- amorphous (MgO)₀.₄₁₅(Al₂O₃)₀.₁₈₃(SiO₂)₀.₃₆₆(Ta₂O₅)₀.₀₃₇: ML-HSE06 (remark: a learned potential made the glass) predicted energy gap including band tails 5.33 eV
- gadolinium orthogallate in #194: ML-r2SCAN (remark: without LO-TO splitting) highest optical phonon frequency at Γ 710 cm⁻¹